According to ML-DFT-r2SCAN, AlWZrTi (Pmmn) has a predicted band gap of 0.00 eV.
According to ML-r2SCAN with hybrid band edges, a Si0.6Dy0.4O1.54N0.17/Si gate stack (remark: a learned potential made the glass; this method failed a lab check; 4f levels left out) has a conduction band offset E_c(Si0.6Dy0.4O1.54N0.17) − E_c(Si) of 2.13 eV.
According to ML-DFT-r2SCAN, RhTaLa (P6/mmm) has a ΔE_f of -0.33 eV/atom.
According to ML-DFT-r2SCAN, gallium fluoride (C2/m) has an optical dielectric constant calculated with r2SCAN of 2.09.
At the ML-DFT-r2SCAN level, Al11Mg4Ge4BN20 (P1) shows a static dielectric constant of 8.7.
At the ML-r2SCAN+rVV10 level, tetragonal BiOCl(001) on top of TiO2(100) [P4_2/mnm] (remark: this method failed a lab check) shows a separation work of 0.22 J/m2.
According to ML-r2SCAN+rVV10, Cs6Rb2Sr2AsPd3 (P3m1) has a ΔE_f of -0.23 eV/atom.
According to ML-DFT-r2SCAN, the Hf5Si3B (0001) surface (R-3m) has a workfunction of 3.41 eV.